titanium (Ti) (P6₃/mmc, #194), Si in dilute solid solution
functional: ML-r2SCAN meta-GGA
heat of solution with respect to the pure elemental solute: -1.37 eV